Estimates for ideal, clean interfaces

crystal; theory; remark; work of separation [J/m²]
R-3m RbErS2(0001) on I4/m Ga2Te5(100); ML-predicted r2SCAN+rVV10; -; 0.34
TbTe(100) (Fm-3m) on top of VB2(10-12) (P6/mmm); ML-predicted r2SCAN+rVV10; -; 2.19
AlF3(10-11) (R-3c) on top of Se(10-10) (P3121); ML-predicted r2SCAN+rVV10; -; 0.19
Fm-3m CaF2(110) on P-3m1 CaI2(0001); ML-predicted r2SCAN+rVV10; -; 0.22
CoB(110) (Pnma) on top of PbTiO3(100) (P4mm); ML-predicted r2SCAN+rVV10; this method failed a lab check: work of separation; 1.9
AlB2(0001) (P6/mmm) on top of SrP(10-10) (P-62m); ML-predicted r2SCAN+rVV10; this method failed a lab check: work of separation; 1.67
ZrRh3(110) (Pm-3m) on top of TiRu(110) (Pm-3m); ML-predicted r2SCAN+rVV10; -; 4.9
YB4(110) (P4/mbm) on top of CdCl2(0001) (R-3m); ML-predicted r2SCAN+rVV10; this method failed a lab check: work of separation; 1.02
Ru(0001) (P63/mmc) on top of Mg4Nb2O9(0001) (P-3c1); ML-predicted r2SCAN+rVV10; this method failed a lab check: work of separation; 0.78
Rh2P(111) (Fm-3m) on top of Na3As(0001) (P63/mmc); ML-predicted r2SCAN+rVV10; this method failed a lab check: work of separation; 1.09
AlGaN2(010) (Pmc21) [wurtzite (10-10)] on top of Sr2Ge(100) (Pnma); ML-predicted r2SCAN+rVV10; -; 1.54
TbHg(100) (Pm-3m) on top of RbHoSe2(10-14) (R-3m); ML-predicted r2SCAN+rVV10; this method failed a lab check: work of separation; 1.31
HoTl(111) (Pm-3m) on top of InGaSb2(100) (P-4m2) [zincblende (110)]; ML-predicted r2SCAN+rVV10; this method failed a lab check: work of separation; 1.68
Pnma IrGe(001) on I-42d AgInSe2(101); ML-predicted r2SCAN+rVV10; this method failed a lab check: work of separation; 1.27
Pm-3m TbZn(100) on Im-3m Fe(110); ML-predicted r2SCAN+rVV10; -; 3.65
HfMo2(100) (Fd-3m) on top of TiAl3(001) (I4/mmm); ML-predicted r2SCAN+rVV10; -; 4.31
NbSe2(0001) (P63/mmc) on top of ZrO2(110) (Fm-3m); ML-predicted r2SCAN+rVV10; this method failed a lab check: work of separation; 0.54
Co(0001)/monoclinic tungsten trioxide-type WO3(010); ML-predicted r2SCAN+rVV10; this method failed a lab check: a work of adhesion's change between two substrates; 1
HfSe3(001) (P21/m) on top of CsICl2(01-12) (R-3m); ML-predicted r2SCAN+rVV10; -; 0.18
LaZn5(10-10) (P6/mmm) on top of Ti2AlN(0001) (P63/mmc); ML-predicted r2SCAN+rVV10; -; 3.65
PtS2(0001) (P-3m1) on top of Sr2Ge(100) (Pnma); ML-predicted r2SCAN+rVV10; -; 1.12
I41md NbP(103) on P63/mmc Nd(0001); ML-predicted r2SCAN+rVV10; -; 2.83
C2/m NbAs2(10-1) on R-3m Tl2O(0001); ML-predicted r2SCAN+rVV10; this method failed a lab check: work of separation; 0.6
Fm-3m HfC(100) on Fm-3m Pt(100); ML-predicted r2SCAN+rVV10; -; 4.07
KHoS2(10-14) (R-3m) on top of KCl(110) (Fm-3m); ML-predicted r2SCAN+rVV10; -; 0.43
Ti5Si3(0001) (P63/mcm) on top of CoSi2(111) (Fm-3m); ML-predicted r2SCAN+rVV10; -; 3.5
AgMg(110) on GaN(11−20) (wurtzite structure); ML-predicted r2SCAN+rVV10; this method failed its lab check; 1.72
P63/mmc CuScO2(11-20) on Fm-3m BaO(100); ML-predicted r2SCAN+rVV10; -; 1.5
NbP(101) (I41md) on top of FePt(001) (P4/mmm); ML-predicted r2SCAN+rVV10; -; 4.23
CaMg2Sb2(0001) (P-3m1) on top of BaAgSb(11-20) (P63/mmc); ML-predicted r2SCAN+rVV10; -; 0.88
R-3m Sb(0001) on P-62m CaAgAs(0001); ML-predicted r2SCAN+rVV10; this method failed a lab check: work of separation; 0.54
P63/mmc PtSn(10-10) on C2/c Ta2O5(110); ML-predicted r2SCAN+rVV10; this method failed a lab check: work of separation; 1.06